Machine-learned estimates follow: all values approximate what the named method would give, and none is a calculation or measurement. Some random noise has been added.

The ML-r2SCAN relaxed work of separation for the Ta(110)/MgO(110) (rock salt structure) junction incorporating Si at 1 monolayer coverage (remark: not checked against measurements) is about 1.4 J/m2.
Modelling the In(101)/TiSi2(010) (C54 structure) boundary decorated with Mg at a coverage of 0.78 ML (remark: not checked against measurements) with ML-r2SCAN, one finds that the interfacial work of separation is 1.4 J/m2.
Within the ML-r2SCAN approximation, the impurity-modified work of separation for an overlayer of Cu(001) on ZrO2(-111) (baddeleyite structure) with H at a dose of 5.6e14 cm^-2 at the buried interface (remark: not checked against measurements) takes the value about 0.7 J/m2.
The ML-r2SCAN value of the work of separation (relaxed, with the impurity staying on whichever surface gives the lower energy) for a layer of Sb(0001) on a substrate of rock salt-type NaCl(001) with F at 1.57 monolayer coverage sandwiched between them (remark: not checked against measurements) is 0.26 J/m2.
The value we adopt for the ML-r2SCAN interfacial work of separation (both surfaces relaxed, impurity retained by the one that binds it more strongly) of the TiAl(101)/polar orthorhombic hafnia-type ZrO2(210) stack with 0.19 ML of Cl between the layers (remark: not checked against measurements) is 0.57 J/m².
[ML-r2SCAN] The relaxed separation work (lower of the values for leaving the impurity on the film or on the substrate) for the CuZn(110)/wurtzite-type GaN(10-10) junction incorporating an amount of Cl equivalent to 0.56 ML (remark: not checked against measurements) is 0.17 J/m2.
Within the ML-r2SCAN+rVV10 approximation, the relaxed work of separation (impurity left on the energetically preferred surface) for a layer of Cu(111) on a substrate of Zr-ended ZrB2(0001) (aluminium diboride structure) with a sheet density of 8.2e14 Mg atoms per cm² sandwiched between them (remark: this method has passed no lab check, and failed one on pairs that react) takes the value 2.6 J/m².
The entry for Al(111) on Si3N4(10-10) (β-silicon nitride structure) with P at 2.3 atoms per nm² where the two meet (remark: not checked against measurements) records the ML-r2SCAN interfacial work of separation as 2.2 J/m2.
In the ML-r2SCAN description of the Cd(0001)/rock salt-type CaO(110) junction incorporating Cl at a dose of 9.7e14 cm^-2 (remark: not checked against measurements), the relaxed work of separation is about 1.4 J/m2.
We consider the La(111)/Al-ended Ti3AlC2(0001) (312 MAX structure) boundary decorated with 1.2e15 atoms/cm² of F (remark: not checked against measurements), for which the ML-r2SCAN film-substrate work of separation (including relaxation, with the impurity remaining on the surface where it is more stable) is 0.3 J/m2.
